Machine-learning estimates, not calculations

[estimated HSE06] cubic Y2O3 (Ia-3), Cl atom occupying an O site paired with Sc replacing an Y atom (remark: shallow levels aren't counted): 0/-1 charge-state transition energy above the VBM = 5.31 eV
[surrogate r2SCAN] rock-salt TiC, Fe on the C site paired with a C vacancy: migration barrier = 4.81 eV
[surrogate HSE06] germanium, complex of substitutional boron on the germanium sublattice and an extra, interstitial germanium atom (remark: shallow levels aren't counted): thermodynamic +1/-1 level above the valence band = 0.61 eV
[ML-estimated HSE06] wurtzite AlN (P63mc), Y_Al substitution beside Mo in place of one Al atom (remark: shallow levels aren't counted): ε(+2/+1) above the valence band maximum = 1.93 eV
[surrogate HSE06] rutile GeO2, +2 state of interstitially diffusing Co: activation energy for migration = 0.47 eV
[ML-HSE06] WS2 (P63/mmc), Li on interstitial sites carrying total charge +1, bulk 2H: kinetic barrier to long-range diffusion = 0.56 eV
[ML-HSE06] wurtzite GaN, Y_Ga substitutional defect as a nearest neighbour of Ca occupying one Ga site: fixed-charge binding energy for Ca_Ga(-1) + Y_Ga(0) → Ca_Ga–Y_Ga(-1) = -0.07 eV
[ML-estimated HSE06] In2O3 (Ia-3), P migration by the interstitial mechanism, bixbyite, charge +3: long-range migration barrier = 1.63 eV
[ML-r²SCAN] SiC (F-43m), vanadium migration by the vacancy mechanism, 3C, on C's site, paired with a vacancy of C, charge -2: migration barrier = 4.17 eV
[estimated HSE06] low quartz (SiO2), Be_Si-Na_i pair: pair binding energy at total charge +1 = 0.67 eV
[ML-predicted HSE06] hexagonal La2O3 (P-3m1), 1NN complex of Sc on the La sublattice with a single Hf atom replacing La: binding energy in the neutral charge state = 0.25 eV
[surrogate HSE06] β-Ga2O3, Li_i interstitial beside O in place of one Ga atom: binding energy with the Fermi level at the conduction band's bottom = 2.28 eV
[ML-HSE06] polar orthorhombic HfO2, vacancy of Hf next to interstitial O: complex binding energy for total charge -6 = -0.18 eV
[ML-HSE06] diamond cubic Si, nearest-neighbor pair of a chromium interstitial and substitutional beryllium on the silicon sublattice: binding energy for E_F pinned at the conduction band's bottom = 1.12 eV
[ML-predicted r2SCAN] fcc Ag, Zn(Ag) diffusing via V(Ag): rate-limiting migration barrier = 0.75 eV
[ML-HSE06] monoclinic ZrO2 (P21/c), Sc_Zr-Cr_i complex: binding energy of the complex formed via Sc_Zr(-1) + Cr_i(+3) → Sc_Zr–Cr_i(+2) = 1.03 eV
[surrogate r2SCAN] SnO (P4/nmm), C interstitial, q = +4, tetragonal: energy barrier for diffusion (excluding formation) = 1.23 eV
[ML-predicted HSE06] orthorhombic Si2N2O, Cd on Si's site next to N on Si's site (remark: shallow levels aren't counted): ε(+1/0) referenced to the valence band edge = 0.54 eV
[ML-HSE06] θ-Al2O3, C-on-O substitution immediately neighbouring Ge occupying one Al site (remark: shallow levels aren't counted): ε(+5/+4) above the valence band maximum = 0.8 eV
[ML-r2SCAN] ZrSiO4 (I41/amd), Fe migration by the interstitial mechanism, zircon-type, charge +2: energy barrier for diffusion (excluding formation) = 0.48 eV
[ML-estimated HSE06] β-Si3N4 (P63/m), complex of zinc on the silicon site and an extra, interstitial beryllium atom (remark: shallow levels aren't counted): E_C − ε(+1/0) = 5.57 eV
[surrogate HSE06] rhombohedral LaAlO3, Li occupying one La site directly beside a single B atom replacing Al (remark: shallow levels aren't counted): location of ε(0/-1) above the valence band edge = 0.89 eV
[ML-estimated HSE06] Hf0.5Zr0.5O2 in hafnia's polar orthorhombic form, with Hf and Zr in alternate (001) planes, Li_Zr-V_Zr pair: E_B (neutral) = 1.44 eV
[ML-estimated HSE06] zinc-blende SiGe, Se_Si-V_Ge pair, an ordered alloy: binding energy (positive if they attract) (Se_Si(0) + v_Ge(-2) → Se_Si–v_Ge(-2)) = 2.4 eV
[ML-predicted HSE06] BAs (F-43m), Sr migration by the vacancy mechanism, zinc-blende, on B's site, paired with a vacancy of B, charge +2: energy barrier for diffusion (excluding formation) = 3.81 eV
[estimated HSE06] BeO, Ta_Be–V_Be pair in charge state -1, wurtzite: long-range migration barrier = 2.98 eV
[ML-predicted HSE06] C (Fd-3m), Be_i-Li_i complex: E_B (neutral) = 1.83 eV
[ML-predicted HSE06] anatase TiO2, nearest-neighbor pair of an oxygen vacancy and silver substituting for titanium: reaction energy gain for Ag_Ti(-3) + v_O(+2) → Ag_Ti–v_O(-1) = 1.15 eV
[surrogate HSE06] bulk 2H-WSe2, F on interstitial sites carrying total charge +1: long-range migration barrier = 1.66 eV
[surrogate HSE06] c-BN, Re on the B sublattice with the B vacancy as its nearest neighbour: stabilization energy of the pair in Re_B(0) + v_B(-3) → Re_B–v_B(-3) = 1.79 eV
[ML-HSE06] In0.5Ga0.5As, with In and Ga in alternate (001) planes (the real alloy is mostly random), Ag-on-Ga substitution as a nearest neighbour of Al occupying one Ga site: pair binding energy for a Fermi level at the valence band's top = 0 eV
[estimated HSE06] crystalline InGaZnO4, with Ga and Zn ordered in rows, Ta-on-Zn substitution paired with the Y_Ga substitutional defect at nearest-neighbour distance (remark: shallow levels aren't counted): +3/+2 level, VBM-referenced = 2.4 eV